ML estimates for real and hypothetical materials:

We ran ML-r²SCAN on NaSi2N3 [Cmc21] and found that its electron polaron mass is 0.51 mₑ.

We ran ML-r²SCAN on Ca3Ga2N4 [Pnna] and found that its electron polaron mass is 0.329 mₑ.

We ran ML-r2SCAN+rVV10 and r2SCAN on Cs2ZrGa6PbS13 [P4/mmm] and found that its electron polaron mass is 2.11 mₑ.

We ran ML-r2SCAN+rVV10 and r2SCAN on Ba2NI [R-3m] and found that its electron polaron mass is 0.85 mₑ.

We ran ML-r²SCAN on Be2CdSi3P3N3 [C222_1] and found that its electron polaron mass is 0.51 mₑ.

When Zn2ZrGeN4 [P2_1/c] is calculated with ML-r2SCAN+rVV10 and r2SCAN, the electron polaron mass is 0.47 mₑ.

When Mg4Cd6SeS7O2 [I-4m2] is calculated with ML-r2SCAN+rVV10 and r2SCAN, the electron polaron mass is 0.250 mₑ.

We ran ML-r2SCAN+rVV10 and r2SCAN on SiTeSe2S2 [P3] and found that its electron polaron mass is 0.93 mₑ.

When BaLi2GeSe4 [I222] is calculated with ML-r²SCAN, the electron polaron mass is 0.63 mₑ.

We ran ML-r²SCAN on KSiON [Pca2_1] and found that its electron polaron mass is 0.78 mₑ.

We ran ML-r2SCAN+rVV10 and r2SCAN on CaZnS2 [Pnma] and found that its electron polaron mass is 0.88 mₑ.

We ran ML-r2SCAN+rVV10 and r2SCAN on Mg2Be3TeS4 [I-4m2] and found that its electron polaron mass is 0.48 mₑ.

When BaAg2GeS4 [P21/c] is calculated with ML-r²SCAN, the electron polaron mass is 0.340 mₑ.

We ran ML-r²SCAN on CdSb2S4 [Fd-3m] and found that its electron polaron mass is 0.348 mₑ.

We ran ML-r²SCAN on K4CaSi2IrO11 [P-1] and found that its electron polaron mass is 7.4 mₑ.

When CaRaF4 [P2_1/c] is calculated with ML-r²SCAN, the electron polaron mass is 1.53 mₑ.

When Ge24N31H [R3m] is calculated with ML-r²SCAN, the electron polaron mass is 0.287 mₑ.

When barium sulphate [Pnma] is calculated with ML-r²SCAN, the electron polaron mass is 1.35 mₑ.

We ran ML-r²SCAN on Ba2Mg3O5 [Cmcm] and found that its electron polaron mass is 1.10 mₑ.

When Y7ScTe4Se8 [Immm] is calculated with ML-r2SCAN+rVV10 and r2SCAN, the electron polaron mass is 0.64 mₑ.

When silver(II) trifluoromethanesulfonate [P-1] is calculated with ML-r²SCAN, the electron polaron mass is 5.4 mₑ.

When LaOP [Cmce] is calculated with ML-r²SCAN, the electron polaron mass is 1.00 mₑ.

We ran ML-r²SCAN on K8AlIn4Ga3O16 [P21] and found that its electron polaron mass is 0.67 mₑ.

We ran ML-r²SCAN on Ba2Pm2TeF14 [Cm] and found that its electron polaron mass is 14.0 mₑ.

We ran ML-r2SCAN+rVV10 and r2SCAN on SrBi2Se4 [R-3m] and found that its electron polaron mass is 0.245 mₑ.

We ran ML-r²SCAN on CsRbSb2O4 [C2] and found that its electron polaron mass is 2.73 mₑ.

When Zn4CaS5 [I-4] is calculated with ML-r²SCAN, the electron polaron mass is 0.285 mₑ.

We ran ML-r2SCAN+rVV10 and r2SCAN on CaLaAgSeS2 [R3m] and found that its electron polaron mass is 1.51 mₑ.

When praseodymium aluminium borate [C2/c] is calculated with ML-r²SCAN, the electron polaron mass is 5.2 mₑ.

When Y2Zr2O5Se2 [I4/mmm] is calculated with ML-r²SCAN, the electron polaron mass is 1.45 mₑ.

When Ba2Ga2O5 [Pbca] is calculated with ML-r²SCAN, the electron polaron mass is 0.62 mₑ.

When diboron trisulfide [Imm2] is calculated with ML-r2SCAN+rVV10 and r2SCAN, the electron polaron mass is 0.42 mₑ.